# Predictions of a model fitted to DFT for real and hypothetical materials

H2ZnP2O7(101) surface (P42/mnm, no. 136), from the bulk band edges / ML-DFT-HSE06 / VBM depth below vacuum 9.20 eV
film of AuCu3 on AlGaSb2(001) / ML-r²SCAN with HSE06 band edges (remark: this method failed a lab check) / n-type SBH 0.49 eV
Fm-3m KI(110)/P42/mnm TiO2(110) interface / ML-r²SCAN+rVV10 with HSE06 band edges / barrier height for holes going from KI to TiO2 1.33 eV
Fm-3m Al(100) on Pnma SrZrO3(010), fit 3 / ML-r²SCAN+rVV10 with HSE06 band edges (remark: this method failed a lab check) / n-type SBH 1.08 eV
HfZr2Se6 (P-3m1, no. 164), point defect Hf(Se), in the growth that favours it most / ML-r²SCAN with HSE06 band edges (remark: further charges may be stable) / midgap formation energy 1.73 eV
film of PdSi on N-terminated diamond(001) / ML-DFT-r2SCAN / energy per unit interface area 3.09 J/m^2
Ge57Se43 glass / ML-r²SCAN with HSE06's shift (remark: a learned potential made the glass; this method failed a lab check) / predicted optical gap E_opt from Tauc extrapolation 0.62 eV
β-(AlxGa1−x)2O3 (x = 0.25)/β-Al0.75In0.5Ga0.75O3 on β-Al0.75In0.5Ga0.75O3(010) / an ML model of a dielectric-dependent hybrid + SOC (remark: this method failed a lab check) / barrier height for holes going from β-Al0.5Ga1.5O3 to β-Al0.75In0.5Ga0.75O3 0.09 eV